ML-r²SCAN on a learned potential's paths gives nickel diffusing interstitially in Ni8PtSi7 in P-1 (path: the easiest) a migration barrier of 1.03 eV.
ML-r²SCAN on a learned potential's paths predicts that calcium diffusing interstitially in alpha-calcium fluoride (ion charge: 2, path: the easiest) has a migration barrier of 1.97 eV.
ML-HSE06 on a learned potential's paths gives Se migration by the interstitial mechanism in Hf2Se5 in Pmm2 (charge: 2, path: the easiest) a migration barrier of 0.56 eV.
ML-HSE06 on a learned potential's paths predicts that magnesium vacancy hopping in MgNa2O4Si in Pc (ion charge: 2, path: the easiest) has a migration barrier of 1.15 eV.